# Values estimated by a neural network for real and hypothetical materials

We ran ML-DD-r2SCANH with spin-orbit coupling on Y2TeSe2 [Immm] and found that its estimated band gap is 2.39 eV.